Approximate values from a learned model for possibly hypothetical materials:

Task: estimate the ML-DFT (r2SCAN) result for monoclinic Os₅SnPt₆ [#15].
Answer: intraband plasma frequency 3.31 eV

Task: estimate the ML-DFT (r2SCAN) result for tetragonal Fe₂Pd₃CuAl₆(106) [#123].
Answer: E_surf 1.61 J/m²

Q: What does ML-r2SCAN+rVV10 give for the (100) surface of CuTiRuO6 [P42nm]?
A: The E_surf is 1.09 J/m².

Task: estimate the ML-r2SCAN with HSE06 band edges result for CaSi on In2AsP(110) (remark: this method failed a lab check).
Answer: Schottky barrier to the conduction band -0.31 eV